Approximate values: calculated results with some random noise added.

The approximate HSE prediction for the binding energy of the complex (neutral defects, positive means attraction) of Be on Ga's site next to Hf on Ga's site in β-Ga2O3 (C2/m) is about 3.6 eV.
As for Mn in Au at 750 K, the grain boundary segregation energy for the lowest-energy site with approximate r²SCAN comes out at about 0.26 eV.
Evaluating the binding energy of the complex (Zn_{Ga} (q = -1) + Zn_{Ga} (q = -1) → (Zn_{Ga}-Zn_{Ga}) (q = -2), positive means attraction) for Zn on Ga's site next to Zn on Ga's site in CuAu-I ordered InGaAs2 (P-4m2, an ordered alloy) with approximate r²SCAN gives 0.0 eV.
The table lists the approximate r²SCAN segregation energy E_seg from the Al0.5Ga0.5As interior for Bi in place of As at the interface of Al0.5Ga0.5As on GaAs(001) (0.78×10¹⁴ per cm²) as -0.22 eV.
The approximate r²SCAN result for the minimum computed energy of the pair at 3.21 Å relative to the pair at its shortest separation (total charge 0) of a pair made of N-site C and Si-site P (C_{N}–P_{Si}) in sinoite (Si2N2O) is 0.8 eV.
When Si hopping between interstitial positions in monoclinic ZrO2 (P2_1/c, 4+ charge state) is treated with approximate r²SCAN, the migration barrier ΔEm in all three dimensions (upper limit) is about 3.1 eV.
Approximate r²SCAN+rVV10 with HSE06 band edges predicts the valence band offset (ZrS3 relative to ZrO2) for P21/m ZrS3(001) on Fm-3m ZrO2(110) to be about -0.4 eV.
